junction between sodium antimonate and calcium titanate on a (001) Ba₀.₅Sr₀.₅Sn₀.₂₅Ti₀.₇₅O₃ substrate
functional: an ML model of a dielectric-dependent hybrid + spin-orbit coupling
remark: this method failed a lab check
barrier height for holes going from NaSbO₃ to CaTiO₃: -0.78 eV

silver oxide Ag₂O₃ (space group Fdd2), substitutional carbon on the oxygen site (C_O)
functional: ML-r²SCAN with HSE06 band edges
remark: further charges may be stable
trap level Et − Ev (0/+): 1.36 eV